Properties predicted by machine learning for known or invented materials (not simulated directly).

orthorhombic silver iron sulfide AgFe2S3 (space group Cmce), fluorine dopant on a sulfur site
functional: ML-r2SCAN+rVV10 with HSE06 band edges
remark: further charges may be stable
ε(+1/0) − Ev: 1.28 eV